Estimated by a model fitted to DFT

Within surrogate HSE06, Hf on Al's site next to interstitial Fe in α-Al2O3 is found to have a pair binding energy at total charge -2 of 1.35 eV.
Within ML-estimated HSE06, a nearest-neighbor pair of substitutional W on the Hf sublattice and Sn at a Hf site in HfO2 (Pca21) is found to have a binding energy (positive if they attract) (Sn_Hf(-2) + W_Hf(-4) → Sn_Hf–W_Hf(-6)) of -0.68 eV.
Within ML-predicted r2SCAN, H migration by the interstitial mechanism in SiO2 (P3221) (α-quartz, charge -1) is found to have an activation energy for migration of 0.73 eV.
Within surrogate r2SCAN, S in interstitial configuration in charge state -2 in GeO2 (P42/mnm) (rutile) is found to have a migration enthalpy of 0.67 eV.
Within surrogate HSE06, interstitial F and S on the O sublattice on neighbouring sites in B1 MgO is found to have a binding energy (positive if they attract) (between neutral defects) of 0.88 eV.
Within surrogate HSE06, the N_C-Cu_i complex in 3C-SiC (F-43m) (remark: shallow levels aren't counted) is found to have a ε(+2/0) referenced to the valence band edge of 1.5 eV.
Fe substituting for Ga directly beside the Si-on-N substitution in wurtzite GaN was studied in ML-estimated HSE06, where its energy released by the reaction Fe_Ga(0) + Si_N(+1) → Fe_Ga–Si_N(+1) equals 0.84 eV.
Within ML-HSE06, the N_i-Na_i complex in diamond cubic Si (Fd-3m) (remark: shallow levels aren't counted) is found to have a (+2/+1) level measured from the valence band maximum of 0.06 eV.
One Fe atom in an interstitial position immediately neighbouring the As_C substitutional defect in cubic diamond (C) was studied in surrogate HSE06 (remark: shallow levels aren't counted), where its ε(+1/0) above the valence band maximum equals 2.84 eV.
La on Y's site next to interstitial Ni in bixbyite Y2O3 was studied in ML-HSE06, where its binding energy (attraction positive) for La_Y(0) + Ni_i(-2) → La_Y–Ni_i(-2) equals 0.27 eV.
Within estimated HSE06, a Ta atom occupying an Al site paired with Y substituting for Al in wurtzite AlN (P63mc) (remark: shallow levels aren't counted) is found to have a transition level above valence band (+2/+1) of 3.44 eV.
Within ML-HSE06, La on Zr's site next to Li on Zr's site in HfZrO4 (Pc) (an ordered alloy) (remark: shallow levels aren't counted) is found to have a ε(-1/-2) measured down from the conduction band edge of 4.14 eV.